Machine-learning estimates, not calculations

[ML-r2SCAN+rVV10] monoclinic Pt5Se4(001) deposited on cubic perovskite RbCaF3(100) (remark: this method failed a lab check: work of separation): work per unit area to separate the interface into two free surfaces = 0.42 J/m2
[ML-r2SCAN+rVV10] orthorhombic ZrPtGe(101) deposited on hexagonal AlN(10-10) (remark: this method failed a lab check: work of separation): work per unit area to separate the interface into two free surfaces = 2.32 J/m2
[ML-r2SCAN+rVV10] hexagonal InGaO3(0001) deposited on rhombohedral CaPdF6(01-12): work per unit area to separate the interface into two free surfaces = 0.84 J/m2
[ML-r2SCAN+rVV10] tetragonal K2PdCl4(100) deposited on orthorhombic Cs2Se3(110): work per unit area to separate the interface into two free surfaces = 0.4 J/m2
[ML-r2SCAN+rVV10] RuO2(101)–Bi(0001) interface (remark: this method has passed no lab check, and failed one on pairs that react): reversible work per unit area to separate the interface into two free surfaces = 0.78 J/m2
[ML-r2SCAN+rVV10] hexagonal Hf(0001) deposited on tetragonal CuGaSe2(101) (remark: this method failed a lab check: work of separation): work per unit area to separate the interface into two free surfaces = 2.53 J/m2
[ML-r2SCAN+rVV10] P-6m2 WC(10-10) on Imm2 SrSi6N8(010) (remark: this method failed a lab check: work of separation): work per unit area to separate the interface into two free surfaces = 2.26 J/m2
[ML-r2SCAN+rVV10] face-centered cubic Ac(111) deposited on monoclinic TaAs2(10-1): work per unit area to separate the interface into two free surfaces = 2.45 J/m2
[ML-r2SCAN+rVV10] hexagonal NbAu2(10-11) deposited on tetragonal CuInS2(101) (remark: this method failed a lab check: work of separation): work per unit area to separate the interface into two free surfaces = 1.77 J/m2
[ML-r2SCAN+rVV10] cubic ZrOS(110) deposited on cubic CdS(110): work per unit area to separate the interface into two free surfaces = 1.24 J/m2
[ML-r2SCAN+rVV10] tetragonal TiAl(001) deposited on hexagonal Si3N4(11-20) (remark: this method failed a lab check: work of separation): work per unit area to separate the interface into two free surfaces = 4.01 J/m2
[ML-r2SCAN+rVV10] tetragonal BaS3(100) deposited on orthorhombic Cs2P3(001): work per unit area to separate the interface into two free surfaces = 0.35 J/m2